Predictions of a model fitted to DFT.

Task: estimate the ML model of a dielectric-dependent hybrid+SOC result for YAl0.25Lu0.75O3/SrTiO3 on Ba0.5Sr0.5Sn0.25Ge0.75O3(001) (remark: this method failed a lab check).
Answer: conduction band step from YAl0.25Lu0.75O3 to SrTiO3 -2.98 eV